ML estimates for known or invented materials.

Q: What does ML-HSE06 give for lithium silver aluminum sulfide (LiAgAl<sub>2</sub>S<sub>4</sub>) (space group #82)?
A: The electronic dielectric constant is 4.50.

Q: What does ML-HSE06 give for barium strontium iron oxide (BaSrFe<sub>4</sub>O<sub>8</sub>) (space group #162)?
A: The electronic dielectric constant is 3.86.

Task: estimate the ML-HSE06 result for barium copper oxide (BaCu<sub>2</sub>O<sub>4</sub>) (space group #88).
Answer: electronic dielectric constant 6.10

Q: What does ML-HSE06 give for B2 Cu2 Ge4 O13 (space group #11)?
A: The electronic dielectric constant is 2.99.

Task: estimate the ML-r2SCAN result for Mg3Ta6O11 (space group P-3m1).
Answer: ε<sub>elec</sub> from r2SCAN 6.56

Q: What does ML-r2SCAN give for Ba16 S32 Si1 Sn7 (space group #1)?
A: The ε<sub>elec</sub> from r2SCAN is 4.92.

Task: estimate the ML-HSE06 result for beryllium nitride (Be<sub>3</sub>N<sub>2</sub>) (space group #15).
Answer: electronic dielectric constant 4.30

Task: estimate the ML-HSE06 result for Mg3Mn(BF4)8 (space group Cm).
Answer: electronic dielectric constant 1.86